Be1 Hf2 N4 Sr1 (space group Cmcm) by ML-r2SCAN shifted to the HSE06 gap → ideal PCE at 0.5 μm absorber thickness (direct transitions only) 11.4 %